Estimates, from a fitted model

# ML-estimated room-temperature thermal conductivity [W/(cm K)]; ML-estimated volume per atom [Å^3]; ML-estimated bulk modulus B [GPa]; ML-estimated Debye temperature [kelvin]
Zr0.66Ti0.34CoSb, 0.12, 18.0, 133, 395
ICl2.4Br0.6, 0.0077, 32, 8.7, 125
ordered Ba0.5Ca0.5F2, 0.033, 16.4, 63, 351
cubic Sm2HgS4 (I-43d), 0.013, 24, 73, 217
Al0.77B0.23N, 0.16, 9.6, 223, 976
Cs2YLuF8, 0.016, 18.5, 46.1, 247
CuCr1.71Sn0.29S4, 0.019, 17.5, 92, 329
K3TeHO4, 0.012, 18.1, 25.1, 247
KSrBi, 0.013, 41, 23.6, 169
Li0.79Ag0.21InSe2, 0.022, 25, 36.7, 208
La2Hf0.61Zr1.39O7, 0.016, 14.2, 163, 485
SrBiPbS3Br, 0.0060, 27, 35.7, 193
SmAg3Se3, 0.0046, 23, 55, 185
Li19Zr3TlH2O18, 0.024, 9.5, 79, 575
MoEr2, 0.11, 24, 73, 202
Fe4BF11, 0.017, 12.1, 65, 375